Surrogate-model predictions

## wurtzite ZnO, N_i defect paired with Be occupying one Zn site at nearest-neighbour distance
ML-HSE06 results
remark: shallow levels aren't counted
ε(0/-1) referenced to the valence band edge: 1.97 eV

## α-Ge, one Cu atom in an interstitial position immediately neighbouring Li at an interstitial site
ML-HSE06 results
remark: shallow levels aren't counted
transition level above valence band (+2/0): 0.64 eV